Calculated results with some random noise added

Beryllium substituting for gallium adjacent to germanium substituting for gallium in β-Ga2O3 was studied in approximate DFT-HSE06, where its pair binding energy for Fermi level at the host's own trapped hole's level (energy released on pairing) equals -0.18 eV.
Within approximate DFT-HSE06, carbon substituting for oxygen adjacent to zirconium substituting for aluminum in sapphire (Al2O3) (remark: C_O–Zr_Al(+4) may not be converged; the host may rearrange around C_O–Zr_Al(+4)) is found to have a pair binding energy for C_O^{•••} + Zr_Al^{•} -> (C_O–Zr_Al)^{••••} (energy released on pairing) of -1.24 eV.
Phosphorus substituting for carbon adjacent to a vacancy on the carbon sublattice in 4H-SiC was studied in approximate DFT-HSE06, where its pair binding energy for P_C^{•} + V_C^{••} -> (P_C–V_C)^{•••} (energy released on pairing) equals -0.8 eV.
Magnesium substituting for silicon adjacent to magnesium substituting for silicon in alpha-quartz SiO2 was studied in approximate DFT-HSE06 (remark: Mg_Si–Mg_Si can rearrange into a lower defect; the host may rearrange around Mg_Si(0)), where its pair binding energy for Mg_Si′ + Mg_Si^{×} -> (Mg_Si–Mg_Si)′ (energy released on pairing) equals 3.39 eV.